Rough figures, taken from calculations and perturbed at random

2H-AlN, Si on the Al sublattice next to Zn on the Al sublattice / approximate HSE06 / fixed-charge binding energy for Si_Al(+1) + Zn_Al(0) → Si_Al–Zn_Al(+1): 0.25 eV
monoclinic HfO2, nearest-neighbour pair of Nb at a site normally held by Hf and a single N atom replacing O / approximate HSE06 / binding energy (positive if they attract) (Fermi level at the conduction band's bottom): -0.05 eV
4H-SiC, single O atom replacing C as a nearest neighbour of P substituting for Si / approximate HSE06 / pair binding energy at total charge +3: -1.72 eV